{"compound": "amorphous Sr45Y24Sc19Si12 oxide", "method": "ML-r2SCAN+rVV10", "remark": "a learned potential made the glass", "Young's modulus [GPa]": 76}
{"compound": "Si0.63Al0.24La0.13O1.34N0.31 glass", "method": "ML-r2SCAN+rVV10", "remark": "a learned potential made the glass", "Young's modulus [GPa]": 104}
{"compound": "B53Fe42O5 glass (ρ = 2.287 g/cm³)", "method": "ML-r2SCAN+rVV10", "remark": "a learned potential made the glass", "Young's modulus [GPa]": 255}
{"compound": "Se44Ge36S20 glass", "method": "ML-r2SCAN+rVV10", "remark": "a learned potential made the glass", "Young's modulus [GPa]": 18.8}